# Estimates from a network trained on simulations for materials that may not exist

crystal & space group & case & theory & four phonon percent of heat carrying phonons scattering \\
\hline
YBiO3 & P4/nmm & at 300 K & ML-r2SCAN+rVV10 & 9.2 \\